Estimated by a model fitted to DFT

zircon, ZrSiO4, Re substituting for Zr next to Br on the O sublattice | ML-predicted HSE06 (remark: shallow levels aren't counted) | -2/-3 level relative to the VBM 6.19 eV
B3 AlAs, 1NN complex of an interstitial Ni atom with interstitial Ni | ML-predicted HSE06 | binding energy (positive if they attract) (Ni_i(0) + Ni_i(0) → Ni_i–Ni_i(0)) 0.25 eV
Hf0.5Zr0.5O2 in hafnia's polar orthorhombic form, with Hf and Zr in alternate (001) planes, Si_Zr-Li_i complex | estimated HSE06 (remark: shallow levels aren't counted) | ε(+1/-1) − E_V 4.85 eV
wurtzite AlN, first-neighbour pair formed by one Sr atom in place of a host Al atom and Li at a site normally held by Al | ML-estimated HSE06 (remark: shallow levels aren't counted) | position of the +2/+1 level above the VBM 0.06 eV